ML estimates

1. V15Cu8Ge12Pd4 (P-4m2): ML-r2SCAN current spin polarisation P -10 %